Estimated by a model fitted to DFT

crystal & theory & remark & interfacial work of separation [J/m²] \\
\hline
P$\bar{6}$m2 MoP (10$\bar{1}$1) on top of P$\bar{6}$2m SrAs (10$\bar{1}$0) & estimated r2SCAN+rVV10 & this method failed a lab check: work of separation & 2.16 \\
Pm$\bar{3}$m RuAl (100) on top of Pnma YCuS$_2$ (100) & estimated r2SCAN+rVV10 & this method failed a lab check: work of separation & 2.59 \\
Fm$\bar{3}$m NaI (100) on top of F$\bar{4}$3m CdSe (100) & estimated r2SCAN+rVV10 & - & 0.42 \\
Fm$\bar{3}$m Co$_2$MnGe (110) on top of Fm$\bar{3}$m Al (111) & estimated r2SCAN+rVV10 & - & 3.38 \\
Ama2 Sr2SnS4(010) on Fm-3m Rb2Te(110) & estimated r2SCAN+rVV10 & - & 0.56 \\
Pm$\bar{3}$m TiRe (110) on top of F$\bar{4}$3m ZnTe (110) & estimated r2SCAN+rVV10 & this method failed a lab check: work of separation & 2.25 \\
P6222 NbGe2(10-11) on Fd-3m MgCu2(100) & estimated r2SCAN+rVV10 & - & 2.63 \\
Fm$\bar{3}$m PtSn$_2$ (110) on top of F$\bar{4}$3m AgI (110) & estimated r2SCAN+rVV10 & this method failed a lab check: work of separation & 0.64 \\